Surrogate-model predictions

With ML-estimated HSE06, we obtain for a single Cd atom replacing Hf adjacent to substitutional Lu on the Hf site in HfO2 (Pca21) a defect-pair binding energy for Cd_Hf(-2) + Lu_Hf(-1) → Cd_Hf–Lu_Hf(-3) of -0.26 eV. With ML-estimated HSE06, we obtain for a single Si atom replacing Ga directly beside the Ti_Ga substitutional defect in zinc-blende GaP an association energy for Si_Ga(+1) + Ti_Ga(-1) → Si_Ga–Ti_Ga(0) of 0.44 eV. Calculations on Ca substituting for Ga immediately neighbouring Si at a site normally held by O in β-Ga2O3 (C2/m) with surrogate HSE06 yield a binding energy (positive if they attract) (between neutral defects) of 2.24 eV. Calculations on a complex of B on the C sublattice and S on the C sublattice at nearest-neighbour separation in zinc-blende SiC with ML-predicted HSE06 yield a binding energy in the neutral charge state of 2.51 eV. Calculations on P occupying one Al site as a nearest neighbour of an interstitial H atom in rhombohedral LaAlO3 (R-3c) with ML-estimated HSE06 (remark: shallow levels aren't counted) yield a transition level above valence band (+3/+1) of 3.61 eV. Calculations on manganese migration by the interstitial mechanism in Al2O3 (R-3c) (corundum, charge 0) with estimated r2SCAN yield a migration barrier of 2.33 eV. Calculations on diffusing Al interstitials, q = -1 in ZnTe (zinc-blende) with ML-predicted HSE06 yield a migration barrier of 0.96 eV. Calculations on Ge on In's site next to P on In's site in cubic In2O3 with estimated HSE06 yield a stabilization energy of the pair in Ge_In(+1) + P_In(+2) → Ge_In–P_In(+3) of -0.09 eV.